Estimated by a model fitted to DFT

zinc-blende ZnS [F-43m], Br on S's site next to interstitial H by surrogate HSE06 (remark: shallow levels aren't counted) => (2+/0) defect level above the top of the valence band 1.56 eV
zinc selenide, manganese–manganese defect pair (Mn_i–Mn_i) by ML-estimated HSE06 => E_b for (Mn_i-Mn_i)^0 from Mn_i^0 + Mn_i^0 (positive if bound) 0.89 eV